- Sc7Co6Si3Te3Mo3As4 in P-6m2, No. 187: ML-r2SCAN+rVV10 σ_abs/V for a small spherical nanoparticle in water at λ = 400–700 nm 12 μm²/μm³